Estimates for ideal, clean interfaces

compound  method  remark  result
P42/mnm RuO2(100) on P-62m Pt2Ge(10-10)  ML-predicted r²SCAN+rVV10  -  work of separation per unit area 1.7 J m-2
film of ZrS2(0001) [P-3m1] on NaMgAs(001) [P4/nmm]  ML-predicted r²SCAN+rVV10  -  work of separation per unit area 0.51 J m-2
film of TaGe2(0001) [P6222] on SrAg5(0001) [P6/mmm]  ML-predicted r²SCAN+rVV10  -  work of separation per unit area 2.12 J m-2
film of BiI3(0001) [R-3] on Sb2Te3(0001) [R-3m]  ML-predicted r²SCAN+rVV10  -  work of separation per unit area 0.26 J m-2
film of YPt3(111) [Pm-3m] on TaTe2(20-1) [C2/m]  ML-predicted r²SCAN+rVV10  -  work of separation per unit area 1.25 J m-2
NiAl(110) coating on PtSi(011)  ML-predicted r²SCAN+rVV10  this method has passed no lab check, and failed one on pairs that react  interface separation energy 2.44 J m-2
film of MgBe2N2(0001) [P-3m1] on BN(111)A [F-43m]  ML-predicted r²SCAN+rVV10  -  work of separation per unit area 1.83 J m-2
film of SrSb2O6(11-20) [P-31m] on Sr2Ge(100) [Pnma]  ML-predicted r²SCAN+rVV10  -  work of separation per unit area 2.3 J m-2
film of Hf2Te(001) [C2/m] on Ir3Si(001) [I4/mcm]  ML-predicted r²SCAN+rVV10  -  work of separation per unit area 2.92 J m-2
I-42d MgGeAs2(100) on Fd-3m Ge(100)  ML-predicted r²SCAN+rVV10  -  work of separation per unit area 1.15 J m-2
film of Gd3BiO3(100) [C2/m] on PbBi2S4(001) [Pnma]  ML-predicted r²SCAN+rVV10  -  work of separation per unit area 1.19 J m-2
film of Pd3Sn(100) [Pm-3m] on SrMoO4(001) [I41/a]  ML-predicted r²SCAN+rVV10  this method failed a lab check: work of separation  work of separation per unit area 0.87 J m-2
P4/nmm InBi(001) on Fm-3m SrF2(111)  ML-predicted r²SCAN+rVV10  this method failed a lab check: work of separation  work of separation per unit area 0.23 J m-2
film of HfMo2(110) [Fd-3m] on YH2(110) [Fm-3m]  ML-predicted r²SCAN+rVV10  -  work of separation per unit area 2.92 J m-2
film of Mo2C(010) [Pbcn] on Mo(110) [Im-3m]  ML-predicted r²SCAN+rVV10  -  work of separation per unit area 5.18 J m-2
P63/m Nb3S4(11-20) on Fm-3m Co2MnAl(110)  ML-predicted r²SCAN+rVV10  -  work of separation per unit area 1.69 J m-2
P4132 Ta3Al2C(100) on I41md TaP(001)  ML-predicted r²SCAN+rVV10  -  work of separation per unit area 4.63 J m-2
film of Zr(0001) [P63/mmc] on BeO(0001)A [P63mc]  ML-predicted r²SCAN+rVV10  this method failed a lab check: work of separation  work of separation per unit area 2.14 J m-2
film of VN(100) [Fm-3m] on Ta2Se(001) [P4/nmm]  ML-predicted r²SCAN+rVV10  -  work of separation per unit area 0.78 J m-2
R-3m Bi3Se4(0001) on Pc Ag2ZnSiS4(010)  ML-predicted r²SCAN+rVV10  this method failed a lab check: work of separation  work of separation per unit area 0.29 J m-2
Pd(111) coating on ThO2(111)  ML-predicted r²SCAN+rVV10  this method failed a lab check: a work of adhesion's change between two substrates  interface separation energy 1.31 J m-2
Pt(111) coating on ZrN(001)  ML-predicted r²SCAN+rVV10  this method has passed no lab check, and failed one on pairs that react  interface separation energy 4.01 J m-2
film of CuSbS2(001) [Pnma] on AlN(0001)B [P63mc]  ML-predicted r²SCAN+rVV10  -  work of separation per unit area 1.56 J m-2
RuAl(110) coating on Mo5Si3(101)  ML-predicted r²SCAN+rVV10  this method has passed no lab check, and failed one on pairs that react  interface separation energy 4.32 J m-2
P63/mmc YSF(10-10) on I4/m Ba2CaWO6(001)  ML-predicted r²SCAN+rVV10  -  work of separation per unit area 0.74 J m-2
film of RuO2(110) [P42/mnm] on BaGeF6(11-20) [R-3m]  ML-predicted r²SCAN+rVV10  this method failed a lab check: work of separation  work of separation per unit area 0.95 J m-2
film of Tc(10-10) [P63/mmc] on CrB4(101) [Pnnm]  ML-predicted r²SCAN+rVV10  -  work of separation per unit area 4.27 J m-2
film of C(0001) [P63/mmc] on Na2O(111) [Fm-3m]  ML-predicted r²SCAN+rVV10  this method failed a lab check: work of separation  work of separation per unit area 0.33 J m-2
film of GaP(110) [F-43m] on RbCl(110) [Fm-3m]  ML-predicted r²SCAN+rVV10  -  work of separation per unit area 0.29 J m-2
film of K2PdCl4(111) [P4/mmm] on AgBr(100) [Fm-3m]  ML-predicted r²SCAN+rVV10  -  work of separation per unit area 0.34 J m-2
film of LaRh2(111) [Fd-3m] on Pd(110) [Fm-3m]  ML-predicted r²SCAN+rVV10  -  work of separation per unit area 3.87 J m-2
film of YP(100) [Fm-3m] on NaCl(100) [Fm-3m]  ML-predicted r²SCAN+rVV10  this method failed a lab check: work of separation  work of separation per unit area 0.79 J m-2